crystal & space group & system & theory & remark & result \\
\hline
La$_{17}$Sc$_4$Si$_9$N$_{33}$ & F-43m & - & ML-DFT (r2SCAN) & - & shear modulus 67 GPa \\
Rb2MgBr4 & Pnma & (010) surface & ML-DFT (r2SCAN) & - & ionization potential 6.85 eV \\
Nb$_2$Cu$_8$GeO$_{12}$ & P-3m1 & - & ML-DFT (r2SCAN) & - & shear modulus 28.2 GPa \\
Al$_2$SbTe$_2$ bilayer & - & - & ML-r2SCAN+rVV10 & this method failed a lab check & work of separation 0.236 J/m² \\